Rough figures, taken from calculations and perturbed at random

approximate HSE06 run on monoclinic ZrO2 (space group P21/c), La_Zr-N_O pair finished: complex binding energy for total charge 0 = 0.28 eV
approximate HSE06 run on LiTaO3 (space group R3c), vacancy-mediated C diffusion, rhombohedral, on O's site, paired with a vacancy of O, charge 0 (remark: The lowest form's or the saddle's largest moves, in the smaller cell and then in HSE06, add up to over 0.8 Å, so HSE06's value is less sure) finished: energy barrier for diffusion (excluding formation) (within the (0 0 1) plane) = 2.19 eV
approximate HSE06 run on GaN, S_N with a neighbouring V_N, q = +2, wurtzite (remark: The guest and the vacancy have formal charges of one sign, so they may repel, and be kept together only by the definition) finished: activation energy for migration (within the (0 0 1) plane) = 4.12 eV
approximate HSE06 run on cubic Sc2O3, V_O defect and a single F atom replacing O side by side finished: reaction energy gain for F_O(+1) + v_O(0) → F_O–v_O(+1) = 0.07 eV